Machine-learning estimates, not calculations

| compound | case | functional | remark | result |
|---|---|---|---|---|
| α-Al2O3 | complex of a single La atom replacing Al and the Si-on-O substitution at nearest-neighbour separation | ML-HSE06 | shallow levels aren't counted | ε(+2/0) above the valence band maximum 3.46 eV |
| Hf0.5Zr0.5O2 in hafnia's polar orthorhombic form, with Hf and Zr in alternate (001) planes | complex of Zn at a Zr site and an O_i interstitial | ML-HSE06 | shallow levels aren't counted | -4/-6 level, VBM-referenced 5.57 eV |